Learned estimates of DFT results for possibly hypothetical materials

With ML-r2SCAN, we obtain for KBaY8Co2O3 [C2] a predicted Eg of 0.0 eV.

Calculations on Zn7La10Si3 [P6_3/mcm, hexagonal] with ML-r2SCAN yield a predicted Eg of 0.0 eV.

Calculations on Sn6Ce5Ca5Ge2 [P-62m, hexagonal] with ML-r2SCAN yield a predicted Eg of 0.0 eV.

Calculations on SnIn2Ag5 [I4/mmm, tetragonal] with ML-r2SCAN yield a predicted Eg of 0.0 eV.